Values estimated by a neural network for real and hypothetical materials (not first-principles results):

Calculations on a (111)-oriented Ti4Al3Cu3SiRh surface in Amm2, #38 with ML-r2SCAN yield a WF of 4.13 eV.

Calculations on a (112)-oriented Fe6IrAl surface in P4/mmm, #123 with ML-r2SCAN yield a WF of 4.82 eV.

With ML-r2SCAN, we obtain for the (0001) surface of TiIn2 in P6222 a WF of 4.01 eV.

Calculations on a (111)-oriented FePdSb4 surface in P2/m, #10 with ML-r2SCAN yield a WF of 4.57 eV.